a-Ta23.8Ti5.6O70.6 / ML-r2SCAN+rVV10 (remark: a learned potential made the glass) / material density 6.99 g/cm^3
hexagonal tin(IV) sulfide (SnS2) (P63mc, #186), In at the Sn position, in the growth that favours it most / ML-r2SCAN+rVV10 with HSE06 band edges (remark: further charges may be stable) / energy of defect formation with the Fermi level at the gap centre 0.87 eV
orthorhombic Y10SiTe2O14 (Cmmm, #65) / ML-r2SCAN+rVV10 / G 51 GPa
ZrO2(111) [Fm-3m]/BaMg2P2(0001) [P-3m1] junction / ML-r2SCAN+rVV10 (remark: this method failed a lab check) / work of interfacial separation 0.78 J/m²